Rough figures, taken from calculations and perturbed at random

| Crystal | Symmetry | Case | Functional | Remark | Result |
|---|---|---|---|---|---|
| monoclinic hafnium dioxide | No. 14 | magnesium–yttrium complex (Mg$_{\mathrm{Hf}}$–Y$_{\mathrm{Hf}}$) | approximate HSE06 | the host may rearrange around Mg_Hf–Y_Hf(+2); the host may rearrange around Mg_Hf(+1); the host may rearrange around Y_Hf(+1) | association energy ((Mg$_{\mathrm{Hf}}$-Y$_{\mathrm{Hf}}$)[2+] formed from Mg$_{\mathrm{Hf}}$[+] + Y$_{\mathrm{Hf}}$[+], energy released on pairing) 0.76 eV |
| wurtzite GaN | P63mc | B on Ga's site next to interstitial N | approximate HSE06 | - | association energy ((B$_{\mathrm{Ga}}$-N$_{\mathrm{i}}$)[3+] formed from B$_{\mathrm{Ga}}$[+] + N$_{\mathrm{i}}$[2+], energy released on pairing) 1.62 eV |